Machine-learning estimates, not calculations

- polar orthorhombic HfO2, silver atom occupying a hafnium site paired with a Lu_Hf substitution: ML-HSE06 (remark: shallow levels aren't counted) (0/-1) level measured from the valence band maximum 0.89 eV